formula & symmetry & method & remark & result \\
\hline
Ge/Si₀.₅₉₃₇₅Ge₀.₄₀₆₂₅ heterojunction, strained to Ge (110) & - & ML-HSE06 + SOC & - & estimated bandgap of Si₀.₅₉₃₇₅Ge₀.₄₀₆₂₅ 0.9 eV \\
ZnSnSiO₅ & Pnna & ML-hybrid DFT (HSE06) & - & electronic part of the polarisability (αel) 9 Å³ per formula unit \\
Mn₆Bi₅As₃Se₁₇ & P2₁/m & ML-r2SCAN+rVV10 & - & elastic stiffness C44 18 GPa \\
Ta(110)/Mo₂N(100) interface & - & ML-r2SCAN+rVV10 & this method failed a lab check & contact angle 54 deg \\
thulium iridium boride Tm₂Ir₂₁B₆ & Fm3̄m & ML-DFT (r2SCAN) & - & reflectance at 650 nm 59 % \\
In₀.₆₈₇₅Al₀.₃₁₂₅As₀.₆₈₇₅P₀.₃₁₂₅/In₀.₁₂₅Ga₀.₈₇₅As₀.₈₁₂₅P₀.₁₈₇₅ heterojunction, strained to Ge (110) & - & ML-HSE06 + SOC & - & estimated bandgap of In₀.₆₈₇₅Al₀.₃₁₂₅As₀.₆₈₇₅P₀.₃₁₂₅ 1.2 eV \\
Si4ZnCaN2 & P-6m2 & ML-DFT (r2SCAN) & - & reflectance at 450 nm 41 % \\
monoclinic HfTe₃(001)/hexagonal Li₃N(101̄0) stack & - & ML-r2SCAN+rVV10 & - & minimum atom–atom distance between film and substrate 2.8 angstrom \\